Estimated by a model fitted to DFT

Cu<sub>2</sub>CdSiS<sub>4</sub>(010)/Sb<sub>2</sub>Te<sub>3</sub>(0001) junction by estimated r²SCAN+rVV10 → work of interfacial separation 0.29 J/m2
FeAl<sub>6</sub>(001)/Re(0001) junction by estimated r²SCAN+rVV10 → work of interfacial separation 4.36 J/m2
Pnma NiSi(111) on Fm-3m Cs2SnCl6(110) by estimated r²SCAN+rVV10 (remark: this method failed a lab check: work of separation) → work of interfacial separation 0.92 J/m2
TmAu(111)/trigonal La<sub>2</sub>O<sub>3</sub>(0001) junction by estimated r²SCAN+rVV10 (remark: this method failed a lab check: work of separation) → work of interfacial separation 1.4 J/m2
P21/m ZrTe3(001) on Fm-3m Cu(111) by estimated r²SCAN+rVV10 → work of interfacial separation 1.21 J/m2
ScPd<sub>3</sub>(100)/ZrRh<sub>3</sub>(111) junction by estimated r²SCAN+rVV10 → work of interfacial separation 3.89 J/m2
FeSi(100)/Sr<sub>3</sub>As<sub>4</sub>(010) junction by estimated r²SCAN+rVV10 → work of interfacial separation 1.52 J/m2
Gd<sub>3</sub>GaO<sub>6</sub>(110)/K<sub>2</sub>PtS<sub>2</sub>(001) junction by estimated r²SCAN+rVV10 → work of interfacial separation 0.91 J/m2
Cmcm TiSi2(010) on P2/c InTaO4(110) by estimated r²SCAN+rVV10 (remark: this method failed a lab check: work of separation) → work of interfacial separation 2.09 J/m2
TaB(111)/ScVO<sub>4</sub>(101) junction by estimated r²SCAN+rVV10 (remark: this method failed a lab check: work of separation) → work of interfacial separation 1.91 J/m2
PtGe<sub>2</sub>(110)/Rh(100) junction by estimated r²SCAN+rVV10 → work of interfacial separation 3.85 J/m2
Immm Sr2PdO3(001) on P42/mnm MgF2(100) by estimated r²SCAN+rVV10 → work of interfacial separation 0.38 J/m2